Rough figures, taken from calculations and perturbed at random.

Turning to F migration by the interstitial mechanism in GaSb (F-43m, zinc-blende, charge -1), the approximate DFT-r2SCAN Em (3D) amounts to 0.53 eV.
Result for Pt interstitial migration in ordered zinc-blende In₀.₅Ga₀.₅As (P4̄m2, No. 115, q=+1, unpaired electrons: 1) (remark: The search reached its limit of time before it had tried every likely hop, so a lower path is likelier than usual), approximate DFT-HSE06 level, Em (along [1 1̄ 0] and possibly other directions): about 0.8 eV.
The approximate DFT-HSE06 value of the Em along [0 0 1] for Ga migration by the interstitial mechanism in ZrSiO4 (I41/amd, zircon-type, charge +3) is 0.05 eV.
System: Zn interstitial migration in ordered zinc-blende In₀.₅Ga₀.₅As (P4̄m2, No. 115, q=+2); functional: approximate DFT-HSE06; migration energy in the (0 0 1) plane: 0.29 eV.
This section concerns H interstitial migration in zinc-blende BN (F4̄3m, No. 216, q=+1), whose Em (3D) in approximate DFT-HSE06 is 0.38 eV.
